Machine-learning estimates, not calculations

compound; method; remark; work of separation [J/m²]
P2₁/c MoO₂ (101̄)/Fm3̄m K₂SiF₆ (111) interface; estimated r2SCAN+rVV10; this method failed a lab check: work of separation; 0.29
Fm3̄m LaH₂ (111)/Pm3̄m LiTl (110) interface; estimated r2SCAN+rVV10; -; 1.1
Pnma SrNbO₃ (100)/Pna2₁ BiInO₃ (100) interface; estimated r2SCAN+rVV10; this method failed a lab check: work of separation; 3
Pm-3m Ti3AlC(111) on R-3m B6P(0001); estimated r2SCAN+rVV10; this method failed a lab check: work of separation; 4.85
P4/nmm InBi (001)/Pm3̄m SrTiO₃ (100) interface; estimated r2SCAN+rVV10; this method failed a lab check: work of separation; 0.49
R3m Ga₃PO₇ (112̄0)/Fm3̄m RbCl (100) interface; estimated r2SCAN+rVV10; -; 1.17
F4̄3m GaN (111)A/P6₃/mmc K₃Bi (101̄0) interface; estimated r2SCAN+rVV10; -; 1.29
Pnma SrRuO3(010) on P-421m BaTe3(001); estimated r2SCAN+rVV10; this method failed a lab check: work of separation; 0.78
R3̄m PtTe (0001)/P6₃/mmc Ti₂AlN (0001) interface; estimated r2SCAN+rVV10; -; 2.67
Cmcm TiSi₂ (021)/Pnma Ir₂Si (010) interface; estimated r2SCAN+rVV10; -; 3.92
Fm3̄m Ni (110)/Fm3̄m Ag (100) interface; estimated r2SCAN+rVV10; -; 2.77
F4̄3m LiAlSi (100)/Pbcm CaNb₂O₄ (100) interface; estimated r2SCAN+rVV10; -; 1.53
Pm3̄m Pd₃Sn (100)/P4/nmm BiOBr (001) interface; estimated r2SCAN+rVV10; this method failed a lab check: work of separation; 0.81
F4̄3m InAs (100)/Fm3̄m NiO (100) interface; estimated r2SCAN+rVV10; -; 1.04
Fm3̄m Ag (111)/C222₁ Y₃TaO₇ (110) interface; estimated r2SCAN+rVV10; this method failed a lab check: work of separation; 0.88
Pm3̄m TbMg (100)/I4̄2d CuAlTe₂ (110) interface; estimated r2SCAN+rVV10; this method failed a lab check: work of separation; 2.14
I4₁/amd YSi₂ (001)/P4/mbm KAlF₄ (001) interface; estimated r2SCAN+rVV10; this method failed a lab check: work of separation; 0.2
P6₃/mmc Ti₃SiC₂ (0001)/Fm3̄m LuS (100) interface; estimated r2SCAN+rVV10; -; 2.49
Pnma MoO3(100) on Cmcm Sr2Ta2O7(010); estimated r2SCAN+rVV10; -; 0.35
I4₁md NbP (103)/P2₁/m TaS₃ (101̄) interface; estimated r2SCAN+rVV10; -; 0.56
Fm3̄m HgPo (110)/Pbcn Rh₂S₃ (100) interface; estimated r2SCAN+rVV10; this method failed a lab check: work of separation; 1.06
Pa3̄ PdAs₂ (110)/Pnma PdGe (101) interface; estimated r2SCAN+rVV10; -; 1.67
Pm3̄m NdHg (111)/Fd3̄m LaMg₂ (111) interface; estimated r2SCAN+rVV10; -; 1.82
Cmcm ScSi(001) on I41/amd TiO2(112); estimated r2SCAN+rVV10; this method failed a lab check: work of separation; 1.54
P6/mmm YbSi₂ (112̄1)/Pm3̄m TiIr₃ (110) interface; estimated r2SCAN+rVV10; -; 4.83
Ti (0001)/ZrN (110); estimated r2SCAN+rVV10; this method has passed no lab check, and failed one on pairs that react; 4.24
Fm3̄m Co₂FeAl (110)/R3̄c LaCuO₃ (112̄0) interface; estimated r2SCAN+rVV10; -; 3.2
P6̄2m TaN (112̄0)/R3̄m RbYS₂ (101̄4) interface; estimated r2SCAN+rVV10; this method failed a lab check: work of separation; 0.78
P42/nmc Nb4O5(201) on I41/amd YPO4(100); estimated r2SCAN+rVV10; this method failed a lab check: work of separation; 1.47
P6/mmm BaAg₅ (101̄0)/P4₂/mnm ZnF₂ (101) interface; estimated r2SCAN+rVV10; this method failed a lab check: work of separation; 1.27
TiAl (101)/Ti-terminated TiB₂ (0001); estimated r2SCAN+rVV10; this method has passed no lab check, and failed one on pairs that react; 4.25
Rh (001)/Al-terminated Ti₃AlC₂ (0001); estimated r2SCAN+rVV10; this method has passed no lab check, and failed one on pairs that react; 5.59